Estimates for ideal, clean interfaces

We ran ML-r²SCAN+rVV10 on tetragonal WSi$_{2}$ (110) deposited on antifluorite Rh$_{2}$P (110) and found that its work of separation is 3.91 J/m².
When LiNbO$_{3}$ (11$\bar{2}$0) with a Pb (111) overlayer is calculated with ML-r²SCAN+rVV10 (remark: this method failed a lab check: a work of adhesion's change between two substrates), the work of separation is 0.36 J/m².